Compound & Symmetry & Functional & Largest harvesting figure [GPa] \\
\hline
Mo$_9$Zn$_3$O$_{16}$ & P$\bar{4}$m2, no. 115 & ML-r²SCAN+U and HSE06 & 0.14 \\
KH$_2$VO$_4$ & Fdd2, no. 43 & ML-DFT-r2SCAN & 0.62 \\
Gd$_3$BO$_6$ & Cmc2$_1$, no. 36 & ML-r²SCAN+U and HSE06 & 2.90 \\
Ga4As3Sb & P-43m & ML-r²SCAN+rVV10 and r²SCAN & 0.43 \\
Sn$_3$Ra$_2$GeC$_2$O$_{14}$ & P2$_1$, no. 4 & ML-DFT-r2SCAN & 0.92 \\
Al$_2$Si$_2$O$_7$ & P4$_3$2$_1$2, no. 96 & ML-DFT-r2SCAN & 0.21 \\
SbHSe$_2$O$_6$ & Cc, no. 9 & ML-r²SCAN+rVV10 and r²SCAN & 1.51 \\
HgK$_6$O$_4$ & P6$_3$mc, no. 186 & ML-r²SCAN+rVV10 and r²SCAN & 0.49 \\
Ba$_3$C$_3$Te & P$\bar{6}$m2, no. 187 & ML-DFT-r2SCAN & 2.18 \\
niobium oxide phosphate (NbO(PO$_4$)) & Pna2$_1$, no. 33 & ML-DFT-r2SCAN & 0.36 \\
CaBAlO$_4$ & P2$_1$, no. 4 & ML-r²SCAN+U and HSE06 & 3.73 \\
MnAgOH$_2$S$_2$ & I$\bar{4}$2d, no. 122 & ML-DFT-r2SCAN & 0.80 \\